Estimates, from a fitted model

Columns: ML-estimated thermal expansion coefficient α [10⁻⁶/K]; ML-estimated volume per atom [Å³ per atom]; ML-estimated polycrystalline bulk modulus [GPa]; ML-estimated formation enthalpy per atom [eV/atom]; ML-estimated thermal conductivity [W/(m K)]
C0.9As0.1 | 10.4 10.42 90 0.23 62
lead tin telluride (PbSn6Te10) | 17.9 31.8 34 -0.27 0.58
Ti3Si0.49Sn0.51C2 | 9.2 12.66 170 -0.87 30
NaLu3Cl10 | 22.0 26.9 25 -2.48 1.1
praseodymium hafnium oxide (Pr2Hf4O11) | 7.5 13.08 170 -3.86 2.7
SiZn2S4 | 8.6 20.4 60 -0.97 3.1
NaYb(WO4)2 (#15) | 9.9 12.23 120 -2.73 3.3
Tb0.98Pr0.02Ni0.74Bi1.9 | 14.2 24.5 76 -0.62 11
Cu-Fe compound Cu0.42Fe0.58 | 13.9 12.09 140 0.08 55
Nb-W compound Nb0.98W0.02 | 7.3 18.09 180 -0.03 45
cobalt iron sulfide (Co6Fe2S11) | 11.7 15.19 100 -0.53 5.3
NaLu(WO4)2 | 10.1 12.21 120 -2.66 2.8
Mo2SnSb | 8.7 18.94 140 -0.04 16
Sr2ErSbO6 | 8.2 13.91 150 -3.05 2.8
In6GeTe10 | 12.8 34.3 27 -0.37 0.71
Ru3C | 6.8 11.66 310 0.07 20
titanium manganese silicide (Ti6MnSi2) | 10.4 15.57 140 -0.53 12
TaPO | 6.2 13.58 220 -1.78 7.5
Ca4LuB3O10 (#8) | 7.0 12.32 110 -3.29 2.6
Sr5Ir2H2O10 | 12.9 13.35 100 -2.19 2.1
BaMnS3 | 15.5 23.2 48 -1.45 1.0
lanthanum zinc gallium boride (La2ZnGaB) | 10.8 23.1 63 -0.46 5.6
BSi2V6 | 9.0 12.49 200 -0.60 22
niobium chromium phosphide (Nb2CrP) | 7.9 14.75 220 -0.63 11
Mg3.49Y0.01Sb1.79Bi0.21 | 21.9 26.0 41 -0.46 1.5
titanium aluminum indium carbide (Ti3Al0.2In0.8C2) | 9.1 13.24 160 -0.84 30
Zr(TeO4)2 | 4.9 12.31 130 -1.79 5.6
Zr3SiC2 | 7.8 14.82 170 -1.01 28
Nb3InC2 | 8.1 14.08 200 -0.58 16
sodium titanium nickel oxide (Na0.94Ti0.6Ni0.4O2) (#166) | 13.3 10.64 120 -2.45 3.5
Zn2GaAgS4 | 7.0 20.5 73 -0.83 2.3
Ga2Ni | 14.4 14.82 120 -0.34 73